crystal, method, remark, formation energy [eV/atom]
Ge8As25Se67 glass, ML-r2SCAN+rVV10, a learned potential made the glass, -0.06
86.4Y2O3·7.8P2O5·5.8MgO glass, ML-r2SCAN+rVV10, a learned potential made the glass, -3.72
amorphous Co68B14Ca14Ni4, ML-r²SCAN, a learned potential made the glass, 0.06
amorphous Co41Fe50B9, ML-r²SCAN, a learned potential made the glass, 0.06